Surrogate-model predictions

Task: estimate the ML-predicted r²SCAN+rVV10 result for NiAl(110) on Mg-ended MgB2(0001) (aluminium diboride structure) (remark: this method has passed no lab check, and failed one on pairs that react).
Answer: work of separation 2.56 J/m2

Task: estimate the ML-predicted r²SCAN+rVV10 result for R-3m SnSb2Te4(0001)/P6_3/mmc LiO(10-10).
Answer: work of separation 0.26 J/m2

Task: estimate the ML-predicted r²SCAN+rVV10 result for P63/mmc Pm(0001) on Fd-3m Si(100) (remark: this method failed a lab check: work of separation).
Answer: work of separation 2.82 J/m2

Q: What does ML-predicted r²SCAN+rVV10 give for F-43m ThNiSn(110)/P2_1/m Bi2In4S9(001)?
A: The work of separation is 1.81 J/m2.

Task: estimate the ML-predicted r²SCAN+rVV10 result for P4_2/mnm CrO2(110)/P6_3/mmc Zr(10-11).
Answer: work of separation 5.27 J/m2

Task: estimate the ML-predicted r²SCAN+rVV10 result for Pm-3m Ti3InN(110)/Cmcm HfGe2(021).
Answer: work of separation 3.69 J/m2

Q: What does ML-predicted r²SCAN+rVV10 give for Cmc21 Si2N2O(100) on Pnma BaH2(100)?
A: The work of separation is 2.7 J/m2.

Task: estimate the ML-predicted r²SCAN+rVV10 result for Fm-3m YP(100)/Cmcm Pd3Te2(010).
Answer: work of separation 1.67 J/m2

Q: What does ML-predicted r²SCAN+rVV10 give for P6_3/mmc C(0001)/Cmcm CrB(010)?
A: The work of separation is 1.44 J/m2.

Q: What does ML-predicted r²SCAN+rVV10 give for Cr(110)/β-gallia-type Ga2O3(100) (remark: this method failed a lab check: a work of adhesion's change between two substrates)?
A: The work of separation is 1.43 J/m2.

Q: What does ML-predicted r²SCAN+rVV10 give for Cmcm Al2TiO5(011)/R-3m RbDyS2(0001)?
A: The work of separation is 0.25 J/m2.

Task: estimate the ML-predicted r²SCAN+rVV10 result for P42/nmc HfO2(001) on Pmn21 Ag3PSe4(110).
Answer: work of separation 0.35 J/m2

Q: What does ML-predicted r²SCAN+rVV10 give for Fm-3m Ir(100)/F-43m TiNiSn(110) (remark: this method failed a lab check: work of separation)?
A: The work of separation is 5.05 J/m2.

Task: estimate the ML-predicted r²SCAN+rVV10 result for I4_1md NbAs(001)/P-43m Cu3TaSe4(100) (remark: this method failed a lab check: work of separation).
Answer: work of separation 1.72 J/m2

Q: What does ML-predicted r²SCAN+rVV10 give for P-3m1 Ag2F(10-10)/Pnma LaLuO3(100) (remark: this method failed a lab check: work of separation)?
A: The work of separation is 1.45 J/m2.

Task: estimate the ML-predicted r²SCAN+rVV10 result for P4/nmm PaAs2(001) on Fd-3m SrPd2(110).
Answer: work of separation 2.14 J/m2

Q: What does ML-predicted r²SCAN+rVV10 give for Fm-3m Al(111)/Pnnm CrB4(100)?
A: The work of separation is 3.97 J/m2.

Task: estimate the ML-predicted r²SCAN+rVV10 result for Ta(110) on HfN(001) (rock salt structure) (remark: this method has passed no lab check, and failed one on pairs that react).
Answer: work of separation 3.58 J/m2

Q: What does ML-predicted r²SCAN+rVV10 give for I4/mcm TiSb2(112)/Pm-3m AuZn(100)?
A: The work of separation is 1.7 J/m2.

Q: What does ML-predicted r²SCAN+rVV10 give for Pt(001)/Nb2O5(110) (remark: this method failed a lab check: a work of adhesion's change between two substrates)?
A: The work of separation is 1.13 J/m2.

Q: What does ML-predicted r²SCAN+rVV10 give for P63/mmc Nb4AlC3(0001) on Pnma YFeO3(110) (remark: this method failed a lab check: work of separation)?
A: The work of separation is 3.01 J/m2.

Task: estimate the ML-predicted r²SCAN+rVV10 result for Fm-3m Co2MnSi(111)/P4/nmm ThOS(001) (remark: this method failed a lab check: work of separation).
Answer: work of separation 1.71 J/m2

Q: What does ML-predicted r²SCAN+rVV10 give for Sr(111)/CeO2(111) (remark: this method failed a lab check: a work of adhesion's change between two substrates)?
A: The work of separation is 1.94 J/m2.

Q: What does ML-predicted r²SCAN+rVV10 give for Pm-3m LaZn(111)/Fm-3m K2Pt(111) (remark: this method failed a lab check: work of separation)?
A: The work of separation is 1.76 J/m2.